Machine-learning estimates, not calculations

crystal & symmetry & case & functional & remark & (1+/0) thermodynamic transition level above the valence band edge [eV] \\
\hline
baddeleyite-type hafnium oxide & - & Fe–H complex (Fe$_{\mathrm{Hf}}$–H$_{\mathrm{i}}$) & estimated HSE06 & shallow levels aren't counted & 0.86 \\
wurtzite GaN & P63mc & interstitial C next to interstitial Ga & ML-HSE06 & shallow levels aren't counted & 2.76 \\